Estimated by a model fitted to DFT

When PtAl (100) covered by HfTe3 (001) is calculated with surrogate r²SCAN+rVV10, the work of separation W_sep is 0.9 J m-2.